Machine-learning estimates, not calculations

With ML-estimated r2SCAN+rVV10, we obtain for Y(0001) on TaN(10−10) (tungsten carbide structure) (remark: this method has passed no lab check, and failed one on pairs that react) a work of separation of 3.18 J m-2.
Calculations on the rutile IrO₂ (110)/tetragonal TiAl (001) interface with ML-estimated r2SCAN+rVV10 yield a work of separation of 6.15 J m-2.
Calculations on the delafossite PtCoO₂ (011̄2)/fcc Rh (100) interface with ML-estimated r2SCAN+rVV10 yield a work of separation of 3.02 J m-2.
With ML-estimated r2SCAN+rVV10, we obtain for Fm-3m YSe(100) on Cmce KO(111) (remark: this method failed a lab check: work of separation) a work of separation of 0.28 J m-2.
With ML-estimated r2SCAN+rVV10, we obtain for P21/c Co2Al9(101) on R-3m RbDyO2(0001) (remark: this method failed a lab check: work of separation) a work of separation of 0.39 J m-2.
Calculations on the orthorhombic OsAs₂ (010)/cubic ZnFe₂O₄ (111) interface with ML-estimated r2SCAN+rVV10 yield a work of separation of 1.33 J m-2.
Calculations on the orthorhombic ScGe (010)/C49 ZrSi₂ (021) interface with ML-estimated r2SCAN+rVV10 yield a work of separation of 1.97 J m-2.
With ML-estimated r2SCAN+rVV10, we obtain for the rhombohedral RbTbSe₂ (0001)/rhombohedral Sb₂TeSe₂ (0001) interface a work of separation of 0.31 J m-2.
Calculations on the tetragonal AgYTe₂ (001)/monoclinic TaON (100) interface with ML-estimated r2SCAN+rVV10 yield a work of separation of 1.09 J m-2.
Calculations on the tetragonal AgInSe₂ (110)/tetragonal CdGeAs₂ (110) interface with ML-estimated r2SCAN+rVV10 yield a work of separation of 1.05 J m-2.
With ML-estimated r2SCAN+rVV10, we obtain for Fm-3m Pd(100) on Pbam Y4C5(110) a work of separation of 3.37 J m-2.
With ML-estimated r2SCAN+rVV10, we obtain for the cubic ZnAl₂O₄ (100)/orthorhombic AgCuS (010) interface a work of separation of 1.53 J m-2.
With ML-estimated r2SCAN+rVV10, we obtain for the orthorhombic TiSi (001)/orthorhombic ScSi (010) interface a work of separation of 2.27 J m-2.
With ML-estimated r2SCAN+rVV10, we obtain for Y (0001) deposited on VC (001) (rock salt structure) (remark: this method has passed no lab check, and failed one on pairs that react) a work of separation of 2.86 J m-2.
With ML-estimated r2SCAN+rVV10, we obtain for the cubic TiN (100)/tetragonal NaMgAs (101) interface (remark: this method failed a lab check: work of separation) a work of separation of 0.85 J m-2.
Calculations on the rock-salt MgO (100)/tetragonal CaO₂ (001) interface with ML-estimated r2SCAN+rVV10 yield a work of separation of 0.5 J m-2.
With ML-estimated r2SCAN+rVV10, we obtain for Pm-3m TaIr3(111) on C2/m Nb6C5(11-1) a work of separation of 3.89 J m-2.
Calculations on the hexagonal LiO (101̄2)/GaSe (0001) [P6₃/mmc] interface with ML-estimated r2SCAN+rVV10 yield a work of separation of 0.29 J m-2.
Calculations on the cubic FeNi₃ (111)/α-Ta (100) interface with ML-estimated r2SCAN+rVV10 yield a work of separation of 4.49 J m-2.
With ML-estimated r2SCAN+rVV10, we obtain for R-3m KSmS2(10-14) on P-3m1 SrMg2As2(10-11) a work of separation of 0.65 J m-2.
Calculations on the orthorhombic Cs₂P₃ (001)/monoclinic HgCdO₂ (111̄) interface with ML-estimated r2SCAN+rVV10 yield a work of separation of 0.47 J m-2.
With ML-estimated r2SCAN+rVV10, we obtain for the hexagonal InN (112̄0)/orthorhombic Zn₂SnO₄ (001) [spinel (100)] interface a work of separation of 1.86 J m-2.
Calculations on the hexagonal HfB₂ (101̄1)/orthorhombic Ba₅Sb₄ (100) interface with ML-estimated r2SCAN+rVV10 (remark: this method failed a lab check: work of separation) yield a work of separation of 1.88 J m-2.
With ML-estimated r2SCAN+rVV10, we obtain for the monoclinic Hf₂Te (100)/cubic PdCu₃ (110) interface a work of separation of 2.57 J m-2.
With ML-estimated r2SCAN+rVV10, we obtain for Fe (110) deposited on NbSi₂ (0001) (C40 structure) (remark: this method has passed no lab check, and failed one on pairs that react) a work of separation of 4.5 J m-2.
With ML-estimated r2SCAN+rVV10, we obtain for the hexagonal InN (112̄0)/orthorhombic LaYO₃ (001) interface a work of separation of 1.66 J m-2.
Calculations on the face-centered cubic Ag (100)/cubic Ca (110) interface with ML-estimated r2SCAN+rVV10 yield a work of separation of 1.58 J m-2.
With ML-estimated r2SCAN+rVV10, we obtain for the rhombohedral Ga₃PO₇ (112̄0)/tetragonal BaS₃ (001) interface a work of separation of 0.94 J m-2.
With ML-estimated r2SCAN+rVV10, we obtain for Fm-3m Au(100) on Pnna GeAsSe(001) (remark: this method failed a lab check: work of separation) a work of separation of 0.66 J m-2.
Calculations on the tetragonal Pd₄S (001)/cubic TaN (100) interface with ML-estimated r2SCAN+rVV10 yield a work of separation of 2.95 J m-2.
Calculations on the orthorhombic YAlO₃ (100)/cubic BeSe (110) interface with ML-estimated r2SCAN+rVV10 yield a work of separation of 1.89 J m-2.
Calculations on P4/mmm CoPt(100) on I-42d MgSiAs2(101) with ML-estimated r2SCAN+rVV10 (remark: this method failed a lab check: work of separation) yield a work of separation of 2.92 J m-2.